Surrogate-model predictions

Within ML-predicted r2SCAN+rVV10, NdS₂(010) covered by CuS₂(100) (remark: this method failed a lab check: work of separation) is found to have an ideal work of separation (W_sep) of 0.76 J/m2.

Fm-3m Al(100) on Pnnm InS(100) was studied in ML-predicted r2SCAN+rVV10 (remark: this method failed a lab check: work of separation), where its ideal work of separation (W_sep) equals 0.64 J/m2.

Within ML-predicted r2SCAN+rVV10, SrN₆(011) covered by Ni₃Se₂(10-11) (remark: this method failed a lab check: work of separation) is found to have an ideal work of separation (W_sep) of 0.45 J/m2.

KNbO₃(100) covered by ScSe(100) was studied in ML-predicted r2SCAN+rVV10 (remark: this method failed a lab check: work of separation), where its ideal work of separation (W_sep) equals 0.69 J/m2.

Within ML-predicted r2SCAN+rVV10, LaSeF(10-10) covered by ZnAl₂Te₄(100) is found to have an ideal work of separation (W_sep) of 0.32 J/m2.

Within ML-predicted r2SCAN+rVV10, HfMo₂(110) covered by Ba₂Nb₅O₉(001) is found to have an ideal work of separation (W_sep) of 2.69 J/m2.

cubic ZrO₂(111) covered by Na₂PtO₂(010) was studied in ML-predicted r2SCAN+rVV10, where its ideal work of separation (W_sep) equals 1.1 J/m2.

P-3m1 SiTe2(0001) on P4/mbm Ta3B2(110) was studied in ML-predicted r2SCAN+rVV10, where its ideal work of separation (W_sep) equals 3.03 J/m2.